Rough figures, taken from calculations and perturbed at random.

The short answer is that the approximate hybrid DFT (HSE06) binding energy (energy cost of separating the pair) for neutral pair from neutral constituents for C on S's site next to Mo on W's site in 2H-WS2 (P63/mmc) is about -0.15 eV.
For a nearest-neighbor C_Si–C_O pair in alpha-quartz silica, the binding energy (energy cost of separating the pair) for neutral pair from neutral constituents at the approximate hybrid DFT (HSE06) level of theory is about 2.3 eV.
For a nearest-neighbor Hᵢ–Hᵢ pair in HfSiO₄ (hafnium silicate) (#141), the binding energy (energy cost of separating the pair) for neutral pair from neutral constituents at the approximate hybrid DFT (HSE06) level of theory is 4.70 eV.
For Fe on Ga's site next to Si on Ga's site in wurtzite GaN (P63mc), approximate hybrid DFT (HSE06) gives the binding energy (energy cost of separating the pair) for neutral pair from neutral constituents as about 1.12 eV.
Question: For a nearest-neighbor Nb_Sn–N_O pair in tetragonal rutile tin dioxide, what is the binding energy (energy cost of separating the pair) for neutral pair from neutral constituents in approximate hybrid DFT (HSE06)? Answer: about 1.1 eV.
For a nearest-neighbor Fᵢ–Sn_Ga pair in GaN (gallium nitride) (remark: F_i can rearrange into a lower defect), the binding energy (energy cost of separating the pair) for neutral pair from neutral constituents at the approximate hybrid DFT (HSE06) level of theory is about 4.0 eV.
For a nearest-neighbor Sc_Hf–Al_Zr pair in HfZrO₄ (HZO) (#7, alloy in an ordered configuration) (remark: the host may rearrange around Al_Zr–Sc_Hf(0); Al_Zr–Sc_Hf can rearrange into a lower defect), the approximate hybrid DFT (HSE06) binding energy (energy cost of separating the pair) for neutral pair from neutral constituents is about 1.82 eV.
For a nearest-neighbor F_O–Al_Hf pair in HfZrO₄ (HZO) (#7, alloy in an ordered configuration), the approximate hybrid DFT (HSE06) binding energy (energy cost of separating the pair) for neutral pair from neutral constituents is about 4.89 eV.
Checked the approximate hybrid DFT (HSE06) binding energy (energy cost of separating the pair) for neutral pair from neutral constituents for a nearest-neighbor P_Si–C_N pair in β-silicon nitride (#176) and got about 4.6 eV.
The approximate hybrid DFT (HSE06) functional places the binding energy (energy cost of separating the pair) for neutral pair from neutral constituents for C on N's site next to Hf on Al's site in wurtzite AlN (P63mc) at 4.3 eV.
Entry for a nearest-neighbor As_Ga–As_Ga pair in GaAs (gallium arsenide) (remark: the host may rearrange around As_Ga–As_Ga(0)): approximate hybrid DFT (HSE06) binding energy (energy cost of separating the pair) for neutral pair from neutral constituents = about 0.07 eV.
